Estimates for ideal, clean interfaces

According to ML-predicted r2SCAN+rVV10, TmIn₃(110)/CaIr₂P₂(101̄0) (remark: this method failed a lab check: work of separation) has an ideal work of separation of 2.19 J m-2.